# Neural-network predictions

formula & space group & functional & maximum plasma energy ħω_p [eV] \\
\hline
Sm$_{2}$CoGa$_{8}$ & P4/mmm & ML-r2SCAN meta-GGA & 5.4 \\
YZr2Cr9 & R-3m & ML-r2SCAN meta-GGA & 1.7 \\
Pd$_{4}$Pt$_{3}$Au & C2/m & ML-r2SCAN meta-GGA & 5.3 \\
Mg$_{3}$ON & Cmcm & ML-r2SCAN meta-GGA & 5.1 \\